ML estimates for materials that may not exist (not calculations):

Compound; Space group; Method; Predicted bandgap [eV]
CoIr5S8; F-43m; ML-r2SCAN; 0.00
Rb2GeF4; Cmcm; ML-r2SCAN; 3.48
Li2Ti5Ge11N22; Pm; ML-r2SCAN; 1.77
Rb2Pu2ZrS6; P-31c; ML-r2SCAN+rVV10; 0.52
Tl3AsSe3; Cm; ML-r2SCAN+rVV10; 0.53
Sc6Al27Co8Pt; Cmmm; ML-r2SCAN; 0.00
Li4Ta4Ru4NiGe5; I-4; ML-r2SCAN; 0.78
V3Mo2O12; Pbcn; ML-r2SCAN; 0.00